{"formula": "Ga₃InAl₂Se₇S₂", "sg": "Imma, #74", "xc": "ML-hybrid DFT (HSE06)", "optical dielectric constant": 7.10}
{"formula": "Sb(0001) on MoB(110) (α-MoB structure)", "xc": "ML-r²SCAN+rVV10", "remark": "this method failed a lab check", "ideal work of separation [J/m^2]": 1.26}
{"formula": "Ge₃₂Sb₂₀W₂₃Si₂₅ glass", "xc": "ML-r²SCAN+rVV10", "remark": "a learned potential made the glass", "elastic modulus (E) [GPa]": 91}
{"formula": "Nb₂NaAgTe₄", "sg": "P3̄m1, #164", "xc": "ML-hybrid DFT (HSE06)", "estimated VBM–CBM gap [eV]": 0.44}